Surrogate-model predictions

crystal & symmetry & case & method & association energy (isolated defects minus complex) for neutral pair from neutral constituents [eV] \\
\hline
4H-SiC & P63mc & vanadium (V, which isn't a vacancy) on Si's site next to Zn on Si's site & ML-estimated HSE06 hybrid DFT & 1.43 \\